Predictions of a model fitted to DFT for real and hypothetical materials (not first-principles results).

Calculations on AlScSeS (space group R3m, no. 160) with ML-r²SCAN yield a predicted volume deformation potential of the band gap a_V of 3.69 eV.
With ML-r2SCAN+rVV10, we obtain for C4H8F2O6Pb2S2 (space group C2/c, no. 15) a cohesion energy of 4.33 eV atom⁻¹.
Calculations on C16H14AlN6Tl (space group P21, no. 4) with ML-r2SCAN+rVV10 yield a band gap pressure coefficient of -140 meV/GPa.
With ML-r²SCAN, we obtain for Mg4Sc6Hg3Sb6Ir4 (space group P4/mmm) an absorptive part of the interband relative permittivity at 1.25 eV of 17.1.
Calculations on Zn4Rh3Ga16 (space group P4/mmm) with ML-r²SCAN yield a resistivity–mean free path product along the worst axis of 29.8 ×10⁻¹⁶ Ω m².
With ML-r2SCAN+rVV10, we obtain for LiAsH2Se2 (space group C2/m, no. 12) a predicted E_g^dir of 1.62 eV.
Calculations on Al3Pd2Si (space group Cmc21, no. 36) with ML-r²SCAN yield a calculated density of 5.61 g cm⁻³.
Calculations on P63/mmc Nb4AlC3(0001) on P-1 Mg2V2O7(001) with ML-r2SCAN+rVV10 with HSE06 band edges (remark: this method failed a lab check) yield a Schottky barrier Φ_p of 3.79 eV.
Calculations on Rh3Ni3La8 (space group P-421m, no. 113) with ML-r²SCAN yield a g(E_F) of 0.77 per eV per atom.
Calculations on AgYTe2(001) (P-421m) grown on CaO(100) (Fm-3m) with ML-r2SCAN+rVV10 yield an interface dipole (ID) of 2.05 eV.
With ML-r²SCAN, we obtain for AuWPt2Ir4 (space group Cm, no. 8) a cohesion energy of 6.49 eV atom⁻¹.
Calculations on Ir4ZrCa (space group F-43m, no. 216) with ML-r²SCAN yield an elastic modulus (E) of 259 GPa.
Calculations on Mn2Pd3La2 (space group R3m, no. 160) with ML-r²SCAN yield an absorptive part of the interband relative permittivity at 0.5 eV of 67.
With ML-r2SCAN+rVV10 and r2SCAN, we obtain for Sr4SbAsO (space group I4mm, no. 107) a maximum longitudinal piezoelectric voltage coefficient g_33* of 77 mV m/N.
Calculations on NiCo(CO3)2 (space group P-1) with ML-r2SCAN+U shifted to the HSE06 gap yield an α at 589 nm (direct transitions only) of 0.0 per μm.
Calculations on Zn5PtY6 (space group Cmmm, no. 65) with ML-r²SCAN yield an average speed of sound of 2.69 km/s.
Calculations on Sc3Fe2Mg (space group P4/mmm, no. 123) with ML-r²SCAN yield a stiffness matrix element C44 of 35.3 GPa.
With ML-r2SCAN shifted to the HSE06 gap, we obtain for Mo3Ca2Ra3Se2O20 (space group Cc, no. 9) a predicted absorption onset relative to the band gap of 0.116 eV.
Calculations on Ta4WTc5 (space group P4/mmm) with ML-r²SCAN yield a small-sphere absorption in water over the 400–700 nm range of 7.45 μm²/μm³.
Calculations on BeLi2GeO4 (space group I4/mmm, no. 139) with ML-r2SCAN+rVV10 shifted to the HSE06 gap yield an Abbe no. of 60.9.
Calculations on NaInHfSe3 (space group Cmcm) with ML-r²SCAN yield a polaronic hole mass of 0.59 m₀.
Calculations on Ga4In15Zn3Mg4Sr8 (space group P-4m2, no. 115) with ML-r²SCAN yield an rms electron group velocity at E_F of 5.87 ×10⁵ m/s.
With ML-r²SCAN, we obtain for Zr7CoI6 (space group Imm2, no. 44) an energy advantage of parallel spin alignment over the best alternative arrangement of -3 meV per magnetic atom.
Calculations on MnIn4O4(PO4)4 (space group P-1) with ML-r2SCAN+U yield a stiffness matrix element C12 of 33 GPa.